Estimated by a model fitted to DFT

Li(110) on MoB2(10−14) (rhombohedral MoB2 structure)
functional: ML-estimated r2SCAN+rVV10
remark: this method has passed no lab check, and failed one on pairs that react
work of separation: 2.47 J/m^2

cubic BaNbO$_{3}$(110)/α-Tl(0001) interface
functional: ML-estimated r2SCAN+rVV10
work of separation: 0.64 J/m^2

Fm-3m NaCl(100) on Fm-3m Li2Te(110)
functional: ML-estimated r2SCAN+rVV10
work of separation: 0.23 J/m^2

tetragonal Zr$_{2}$Ni(211)/cubic NaCl(100) interface
functional: ML-estimated r2SCAN+rVV10
remark: this method failed a lab check: work of separation
work of separation: 0.57 J/m^2